ML estimates.

Compound  Symmetry  Case  Theory  Remark  Result
NiAl2Ge  Cmcm  -  ML-r2SCAN  -  predicted Eg 0.00 eV
ZrCu5 contact to β-Ga2O3(-201)  -  -  ML-r2SCAN with HSE06 band edges  this method failed a lab check  ΦBn -0.09 eV
Ba3O2(O2)  C2/m  neutral Ba vacancy, Ba-rich  ML-r2SCAN  -  defect formation enthalpy ΔHf 6.39 eV
Zn14P4Se7S10  P1  -  ML-r2SCAN+rVV10  -  incompressibility 61 GPa
β-Al0.5In0.5GaO3/β-Al0.75In0.25GaO3 heterojunction, coherently strained to (010)-oriented β-Al1.25In0.5Ga0.25O3  -  -  an ML model of a dielectric-dependent hybrid+SOC  this method failed a lab check  valence band lineup (first layer measured from the second layer) 0.18 eV
HfWFe3Zn  P63mc  -  ML-PBEsol  -  shear elastic modulus 92 GPa
Au(AsF6)F  Imma  -  ML-r2SCAN  -  valence-band hole effective mass 5.8 m0
YIr2(111)/CuGaSe2(110) contact  -  -  ML-r2SCAN+rVV10 with HSE06 band edges  this method failed a lab check  ΦBn 0.45 eV